Approximate values: calculated results with some random noise added.

Density functional theory with approximate HSE puts the binding energy (positive if they attract) (between neutral defects) for a pair made of a La-on-Hf substitution and an interstitial Li atom (La$_{Hf}$–Li$_{i}$) in monoclinic HfO$_2$ at about 5.08 eV.
For reference, the approximate HSE migration barrier (along [0 1 0]) for Au interstitial migration in θ-Al$_2$O$_3$ (C2/m, +1 charge state) is about 0.31 eV.
Q: What is the approximate HSE06 + spin-orbit coupling segregation energy from the bulk for Al_Si at the a-Ti$_{0.50}$Si$_{0.50}$/Si contact (plane 2, site 3, 4 Si neighbours, wide sample 6)? A: -1.28 eV.
Our approximate HSE estimate of the binding energy (positive if they attract) (between neutral defects) for a pair made of a Be-on-In substitution and a S-on-P substitution (Be$_{In}$–S$_{P}$) in In1 P1 is 1.47 eV.
Next is a pair made of a Ge-on-In substitution and a N-on-O substitution (Ge$_{In}$–N$_{O}$) in cubic In$_2$O$_3$, where approximate HSE puts the binding energy (positive if they attract) (between neutral defects) at 0.73 eV.
Evaluating the segregation energy (from the interior of Ge) for Ge on (001)-oriented Si$_{0.25}$Ge$_{0.75}$ with Tl occupying Ge or Si lattice sites at the interface (1.59·10¹⁴ at./cm²) (remark: the alloy is an ordered stand-in) with approximate r²SCAN gives 0.0 eV.
For a pair made of a Mg-on-In substitution and a N-on-O substitution (Mg$_{In}$–N$_{O}$) in cubic In$_2$O$_3$, approximate HSE gives the binding energy (positive if they attract) (Mg_In(-1) + N_O(0) → Mg_In–N_O(-1)) as 0.1 eV.
For a pair made of a Fe-on-Ga substitution and an interstitial F atom (Fe$_{Ga}$–F$_{i}$) in Ga1 N1 (remark: Fe_Ga–F_i can rearrange into a lower defect; F_i can rearrange into a lower defect), the binding energy (positive if they attract) (between neutral defects) expected from approximate HSE is about 0.80 eV.
Based on approximate HSE, the energy relative to the main interface site (in place of Ga, in the interior of GaAs) for Zn_Ga or Zn_In at the In$_{0.25}$Ga$_{0.75}$As/GaAs(001) interface (1.56·10¹⁴ at./cm²) is estimated at about 0.13 eV.
The approximate r²SCAN value of the segregation energy (from the interior of Si0.75Ge0.25) for interfacial O_i in Si$_{0.75}$Ge$_{0.25}$/Si(110) (1.19·10¹⁴ at./cm²) (remark: the alloy is an ordered stand-in) is about -0.04 eV.
Note that the approximate r²SCAN migration barrier (in all three dimensions) for Ta migration by the vacancy mechanism in TiC (Fm-3m, rock-salt, on Ti's site, paired with a vacancy of Ti) (remark: The search reached its limit of time before it had tried every likely hop, so a lower path is likelier than usual; The C atoms round a vacancy of Ti can bond to each other in many ways, of which a search meets only some) is about 6.74 eV.
The predicted electron barrier from the lower sheet into the upper for BiOI/W$_{0.5}$Mo$_{0.5}$Se$_2$ bilayer, using approximate r2SCAN+rVV10 with HSE06 band edges, is -1.07 eV.
Checked the approximate r²SCAN segregation energy (from the interior of Si) for Ge on (110) Si with Sn substitution for either Ge or Si at the interface (0.8·10¹⁴ at./cm²) and got 0.01 eV.
Density functional theory with approximate HSE puts the binding energy (positive if they attract) (Fermi level at mid-gap) for a pair made of an Al-on-Si substitution and a Be-on-Si substitution (Al$_{Si}$–Be$_{Si}$) in 4H-SiC (P6$_3$mc) at about -0.95 eV.
